Within ML-r²SCAN, monoclinic ZrUK2N4 (No. 10) is found to have an estimated Eg of 1.26 eV.
tetragonal Ta2Sb (No. 139) was studied in ML-r2SCAN+D4, where its estimated Eg equals 0.00 eV.
monoclinic LiCeCsS3 (No. 11) was studied in ML-r2SCAN+rVV10, where its estimated Eg equals 1.27 eV.
Within ML-r2SCAN+rVV10, orthorhombic BeCdTe2 (No. 29) is found to have an estimated Eg of 2.22 eV.
Within ML-r²SCAN, tetragonal Cd4Ge3SiAs8 (No. 81) is found to have an estimated Eg of 0.36 eV.
Within ML-r2SCAN+rVV10, TaGe6Te8 (R-3) is found to have an estimated Eg of 0.00 eV.
Within ML-r²SCAN, tetragonal Au2PtNi (No. 99) is found to have an estimated Eg of 0.00 eV.
C15H17LaCuN2O2 (P-1) was studied in ML-r2SCAN+rVV10, where its estimated Eg equals 1.83 eV.
Within ML-r²SCAN, Li2SrCl4 (I-4) is found to have an estimated Eg of 6.39 eV.
Cr9Ag12Pd3Rh (Cmcm) was studied in ML-r²SCAN, where its estimated Eg equals 0.00 eV.
rhombohedral Mg8Ce4NaCs3H32 (No. 148) was studied in ML-r²SCAN, where its estimated Eg equals 0.66 eV.
tetragonal Ir7Hf (No. 139) was studied in ML-r²SCAN, where its estimated Eg equals 0.00 eV.